Rough figures, taken from calculations and perturbed at random

According to approximate r2SCAN meta-GGA, diffusion of the Ga_Si-V_Si complex in 4H-carborundum (q=-1, unpaired electrons: 2) has a migration barrier (within the (0 0 1) plane) of 4.51 eV.